Estimated by a model fitted to DFT

## Co<sub>2</sub>Si(001) (Pnma)/SrMg<sub>2</sub>N<sub>2</sub>(0001) (P-3m1)
ML-predicted r²SCAN+rVV10 results
remark: this method failed a lab check: work of separation
work of separation: 1.6 J/m²

## Mo<sub>2</sub>N(101) (I4<sub>1</sub>/amd)/V<sub>3</sub>Sb(100) (Pm-3n)
ML-predicted r²SCAN+rVV10 results
work of separation: 5.09 J/m²